Values estimated by a neural network for known or invented materials (not calculations):

Formula & Symmetry & Functional & Modulus of elasticity in shear [GPa] \\
\hline
Y$_4$RhCu$_3$ & Pmm2 & ML-r2SCAN meta-GGA & 21.6 \\
Cr4ZnGeN2 & P-6m2 & ML-r2SCAN meta-GGA & 86 \\
Si$_5$Pd$_4$Al & P4/mmm & ML-r2SCAN meta-GGA & 35.7 \\
RhAg24Bi7 & Imm2 & ML-r2SCAN meta-GGA & 21.1 \\
Ru$_4$AlGe$_3$ & Pmmm & ML-r2SCAN meta-GGA & 87 \\
V2WGe3 & Pmc21 & ML-r2SCAN meta-GGA & 94 \\
TeAu3Ga4 & P4/mmm & ML-r2SCAN meta-GGA & 14.3 \\
V$_4$InGeN$_2$ & P$\bar{6}$m2 & ML-r2SCAN meta-GGA & 87 \\